Surrogate-model predictions

* wurtzite ZnO in P63mc, Ag_Zn-P_Zn complex: surrogate HSE06 binding energy of the neutral pair 2.27 eV
* zinc-blende GaAs in F-43m, V_As-Cl_i complex: ML-estimated HSE06 equilibrium binding energy at the valence band's top 1.45 eV
* rutile GeO2 in P42/mnm, As on Ge's site next to Be on Ge's site: ML-estimated HSE06 binding energy (positive if they attract) (As_Ge(+1) + Be_Ge(-2) → As_Ge–Be_Ge(-1)) 1.02 eV
* zinc-blende GaP in F-43m, Se replacing a P atom next to substitutional Te on the P sublattice: ML-HSE06 binding energy, neutral complex from neutral partners -0.37 eV
* bixbyite In2O3, first-neighbour pair formed by Sc on the In sublattice and the In monovacancy: surrogate HSE06 binding energy (positive if they attract) (Sc_In(0) + v_In(-3) → Sc_In–v_In(-3)) 0.14 eV
* silicon, H_Si-K_i pair: ML-HSE06 binding energy at E_F = mid-gap 0.66 eV
* diamond, P occupying one C site as a nearest neighbour of substitutional Fe on the C site: ML-estimated HSE06 energy lowering upon pairing, Fe_C(-1) + P_C(+1) → Fe_C–P_C(0) 0.88 eV
* ceria (CeO2), 1NN complex of the Sc_Ce substitutional defect with the Ge_Ce substitutional defect: ML-predicted HSE06 binding energy of the complex formed via Ge_Ce(0) + Sc_Ce(0) → Ge_Ce–Sc_Ce(0) 0.49 eV
* orthorhombic Si2N2O, N at an O site paired with the Si vacancy: ML-HSE06 binding energy with the Fermi level at the conduction band's bottom -2.09 eV
* rutile TiO2, Ga_Ti-Sr_Ti pair: ML-predicted HSE06 binding energy (positive if they attract) (Ga_Ti(-1) + Sr_Ti(0) → Ga_Ti–Sr_Ti(-1)) 0.54 eV
* HfO2 in Pca21, W on Hf's site next to interstitial H: estimated HSE06 binding energy (positive if they attract) (W_Hf(-3) + H_i(-1) → W_Hf–H_i(-4)) 0.14 eV
* wurtzite GaN in P63mc, substitutional Se on the N sublattice beside a P atom occupying a N site: ML-predicted HSE06 binding energy evaluated at mid-gap -0.02 eV